Task: estimate the ML-r²SCAN with HSE06 band edges result for interstitial W (W_i) in Y5W2O12 (space group C2/m, monoclinic) (growth conditions most conducive to defect formation) (remark: further charges may be stable).
Answer: E_form (E_F at midgap) 3.94 eV

Q: What does ML-r²SCAN give for Rb2MgCl4 (space group I4/mmm)?
A: The electronic contribution to the dielectric constant from r2SCAN is 2.50.

Q: What does an ML model of the study of a defect (r²SCAN, against HSE06's band edges) give for Sb on Nb's site in NbYO4 (space group Pnna) (remark: further charges may be stable)?
A: The defect formation enthalpy at mid-gap E_F under the growth conditions most favourable to the defect is -0.25 eV.

Q: What does ML-r²SCAN+U and HSE06 give for CaMgFe(AsO4)2(O2) (space group P-1, triclinic)?
A: The static ε_r is 11.6.

Q: What does ML-HSE06 with spin–orbit coupling give for the interface of In0.1875Ga0.8125As0.9375P0.0625 with MgSe on GaAs(001) (remark: this method failed a lab check)?
A: The E_c(MgSe) - E_c(In0.1875Ga0.8125As0.9375P0.0625) is 0.57 eV.

Task: estimate the ML-r²SCAN result for a neutral Sn-site vacancy (V_Sn) in Pt2Sn3 (space group P63/mmc, hexagonal) (at the Sn-rich extreme).
Answer: defect formation energy 1.25 eV

Task: estimate the ML-r²SCAN with HSE06's shift result for amorphous Fe51Nb49 oxide (remark: a learned potential made the glass; this method failed a lab check).
Answer: predicted Tauc band gap 3.99 eV

Task: estimate the ML-r²SCAN+U result for Ba3Co2BiOsO11 (space group Ama2).
Answer: shear modulus G 55 GPa